## a-Ta–Ba–Ge–Si–O (14.8 at.% Ta, 10.7 at.% Ba, 5.5 at.% Ge, 3.4 at.% Si and 65.6 at.% O)
ML-r2SCAN+rVV10 results
remark: a learned potential made the glass
volumetric mass density: 6.10 g/cm^3

## a-Si–B–Al–O (28.8 at.% Si, 3.8 at.% B, 1.7 at.% Al and 65.8 at.% O)
ML-r2SCAN+rVV10 results
remark: a learned potential made the glass
volumetric mass density: 2.18 g/cm^3

## amorphous Si56Ge10S34
ML-r2SCAN+rVV10 results
remark: a learned potential made the glass
volumetric mass density: 2.67 g/cm^3

## amorphous Ge41Sb28Se31
ML-r2SCAN+rVV10 results
remark: a learned potential made the glass
volumetric mass density: 5.29 g/cm^3

## a-Na–Al–O–N (63.7 at.% Na, 2.7 at.% Al, 29.3 at.% O and 4.4 at.% N)
ML-r2SCAN+rVV10 results
remark: a learned potential made the glass
volumetric mass density: 2.76 g/cm^3

## a-Hf–Zr–Al–O (12 at.% Hf, 11.6 at.% Zr, 11.6 at.% Al and 64.7 at.% O)
ML-r2SCAN+rVV10 results
remark: a learned potential made the glass
volumetric mass density: 6.38 g/cm^3

## a-Mg–B–O–N (38.6 at.% Mg, 12.9 at.% B, 29.6 at.% O and 18.9 at.% N)
ML-r2SCAN+rVV10 results
remark: a learned potential made the glass
volumetric mass density: 2.67 g/cm^3

## amorphous Si80Al12Na8 oxide
ML-r2SCAN+rVV10 results
remark: a learned potential made the glass
volumetric mass density: 2.29 g/cm^3